crystal; symmetry; case; method; result
Cu(100)/1L-SnS2; -; -; ML-r²SCAN+rVV10; unrelaxed separation energy per unit area 3.89 J m-2
HfPdPt; P63/mmc; -; ML-r2SCAN; shear elastic modulus 46.5 GPa
MnMgCa3O6; R-3c; Mn–Ca antisite pair, charge: 0; ML-r²SCAN+U; antisite pair formation energy (nearby sites) 3.44 eV
Ag2K3CsSb2; Pm; -; ML-r²SCAN+rVV10; bulk modulus B 19.4 GPa